Predictions of a model fitted to DFT for materials that may not exist (not first-principles results):

CaSnGePbSe4 (Pmc21) / ML-r²SCAN+rVV10 and r²SCAN / highest longitudinal piezoelectric charge constant d 30.2 pC/N
CuBa2Si2O7 (P-421m) / ML-r²SCAN and HSE06 / highest longitudinal piezoelectric charge constant d 1.3 pC/N
MoW3Se2S6 (P-6m2) / ML-r²SCAN+rVV10 and r²SCAN / highest longitudinal piezoelectric charge constant d 0.1 pC/N
Tm4Hf3Nb2O17 (Pmn21) / ML-r2SCAN / highest longitudinal piezoelectric charge constant d 4.9 pC/N